Estimated by a model fitted to DFT

Task: estimate the surrogate HSE06 result for the Mn–S complex (Mn_{Al}–S_{N}) in wurtzite aluminum nitride in P63mc, no. 186.
Answer: binding energy (positive if they attract) (Fermi level at the valence band's top) -0.88 eV

Q: What does ML-estimated HSE06 give for P on O's site next to Y on Ga's site in beta-Ga2O3 in C2/m (remark: shallow levels aren't counted)?
A: The transition level above valence band (+3/+1) is 1.92 eV.

Q: What does ML-HSE06 give for the In–Y complex (In_{Hf}–Y_{Hf}) in baddeleyite-type hafnium oxide (remark: shallow levels aren't counted)?
A: The transition level above valence band (+1/0) is 0.28 eV.

Q: What does ML-estimated HSE06 give for the Hf–Cr complex (Hf_{In}–Cr_{i}) in bixbyite indium oxide in Ia-3, no. 206 (remark: shallow levels aren't counted)?
A: The transition level below conduction band (+2/+1) is 0.52 eV.

Q: What does ML-estimated HSE06 give for Be on Si's site next to interstitial N in 4H-SiC in P63mc?
A: The binding energy (positive if they attract) (Be_Si(-1) + N_i(0) → Be_Si–N_i(-1)) is 2.4 eV.

Q: What does surrogate r2SCAN give for La migration by the vacancy mechanism in Co in P63/mmc (hcp, on Co's site, paired with a vacancy of Co)?
A: The migration barrier is 1.53 eV.

Q: What does ML-estimated r2SCAN give for interstitial Ca (Ca_{i}) diffusion in zinc-blende boron arsenide in F-43m, no. 216 (charge state +2)?
A: The migration barrier is 2.27 eV.

Task: estimate the estimated HSE06 result for the Hf–S complex (Hf_{Si}–S_{O}) in alpha-quartz silica in P3221, no. 154 (remark: shallow levels aren't counted).
Answer: transition level above valence band (+2/+1) 1.23 eV

Q: What does estimated HSE06 give for P on Zn's site next to a vacancy of O in wurtzite ZnO in P63mc?
A: The binding energy (positive if they attract) (P_Zn(+1) + v_O(0) → P_Zn–v_O(+1)) is 0.21 eV.

Q: What does ML-estimated r2SCAN give for interstitial Ti (Ti_{i}) diffusion in zinc-blende ZnSe in F-43m, no. 216 (charge state +2)?
A: The migration barrier is 1.2 eV.

Q: What does ML-HSE06 give for the Be–Si complex (Be_{Zr}–Si_{Zr}) in baddeleyite (zirconia) (remark: shallow levels aren't counted)?
A: The transition level above valence band (+1/0) is 0.81 eV.

Task: estimate the estimated HSE06 result for the Mg–H complex (Mg_{Mo}–H_{i}) in 2H-molybdenum disulfide (remark: shallow levels aren't counted).
Answer: transition level above valence band (-1/-2) 1 eV